Estimates, from a fitted model

ML-estimated bulk modulus B [GPa]:
HoPSe4 is 35
Yb3Te4 is 48
Hf0.33Ho0.67 is 53
Al0.1Fe0.9Sn2 is 90
HgRuO3 is 190
Sr0.9988Eu0.0013H1.28F0.72 is 47
Si13N2 is 100
AlSrPS is 62
Mo8Cu3Ga5Se22 is 61
Hf0.6Zr0.4Fe2 is 160
CoVO4 is 90
Ta0.19W0.81B is 350
Fe2.925Ca0.081Mg0.069Al1.881In0.019Si3O12 is 180
SrAs2 is 42
Fe2LaS3 is 69
BiSc3O6 (C2, no. 5) is 140
GdYO3 is 140
Mn4SrS3O12 is 70
CrMg2SeO8 is 57
AgTlYb2F8 is 72
Zn0.91Mg0.09Te is 49
HoHfZrTa is 80
Ta6W (C2/m) is 210
Zr0.45Ta0.55B is 240
VAsH6O6N (P21, no. 4) is 28
Fe4Yb3LaGe6 is 90
Yb0.7Y0.3 (Fm-3m) is 20
Ge0.99Ga0.01Te is 37
Ru0.9Co0.1 is 300
K0.9Na1.1MgC2O6 is 57
GdBa12Si4 is 18
Nd2PdS5 is 80